Estimated by a model fitted to DFT

crystal	method	remark	work of interfacial separation [J m⁻²]
Te2SO7(010) on a Ca2PI(10-14) substrate	ML-predicted r2SCAN+rVV10	-	0.31
WB(001) on a CdSnAs2(100) substrate	ML-predicted r2SCAN+rVV10	this method failed a lab check: work of separation	1.65
Pm-3m VIr3(100) on P63/mmc Re(10-11)	ML-predicted r2SCAN+rVV10	-	6.95
TaN(10-11) [P-6m2] on a Zr(10-10) substrate	ML-predicted r2SCAN+rVV10	-	4.1